Estimates, from a fitted model

For each compound: ML-estimated electrical resistivity [μΩ cm]; ML-estimated enthalpy of formation ΔH_f [eV/atom]; ML-estimated Debye θ [K]; ML-estimated thermal conductivity [W/(cm K)]; ML-estimated average atomic volume [Å³]
Sn₄Ta₃: 183 -0.13 251 0.059 21
Ni₉Te₈: 49.3 -0.27 253 0.175 18.3
Ni₂Al₁₀Nd: 26.3 -0.41 461 0.304 16.9
Al₃N₂: 32.3 -1.16 793 0.367 11.3
Mo₀.₉Ti₀.₁: 8.8 -0.09 436 0.92 15.5
Ti3Si2: 64 -0.81 592 0.189 15.4
Rh₀.₀₁Pd₀.₉₉: 11.3 -0.01 276 0.68 14.9
FeIn: 112 0.02 284 0.099 17.5
Ta2InC: 31.0 -0.44 344 0.304 15.4
PdNdGe: 157 -0.99 256 0.065 21
Ti3C2S: 66 -1.25 776 0.220 11.8
Al₂CHoNi₂: 44.3 -0.61 378 0.213 13.8